Predictions of a model fitted to DFT for real and hypothetical materials (not first-principles results).

YCsSiS4 (space group P2_1) was studied in ML-HSE06, where its predicted bandgap equals 3.9 eV. the niobium monosulfide/CdZnTe2(110) metal-semiconductor junction was studied in ML-r2SCAN with HSE06 band edges (remark: this method failed a lab check), where its electron injection barrier equals 0.7 eV.